Properties predicted by machine learning for possibly hypothetical materials.

[ML-r2SCAN] (01-12) rhombohedral Sc3In3Sn8Se13S3 surface (R3m, rhombohedral): surface energy γ = 0.3 J m⁻²
[ML-r2SCAN+rVV10] (131) monoclinic Tl5InO4 surface (C2/m, monoclinic): surface energy γ = 0.4 J m⁻²
[ML-r2SCAN] Ce3P2S (Immm), (103) surface: surface energy γ = 0.8 J m⁻²
[ML-r2SCAN] (10-14) rhombohedral ordered SnZr0.75Ti0.25O3 surface (R3m, rhombohedral): surface energy γ = 0.9 J m⁻²
[ML-r2SCAN+rVV10] (331) cubic MgPd4Pt surface (F-43m, cubic): surface energy γ = 1.9 J m⁻²
[ML-r2SCAN+rVV10] (100) tetragonal Ba4AlBi4 surface (P42/nmc, tetragonal): surface energy γ = 0.5 J m⁻²
[ML-r2SCAN+rVV10] (110) tetragonal Hg2SiTe4 surface (I-4, tetragonal): surface energy γ = 0.4 J m⁻²
[ML-r2SCAN+rVV10] (221) cubic KNaH3 surface (Fm-3m, cubic): surface energy γ = 0.3 J m⁻²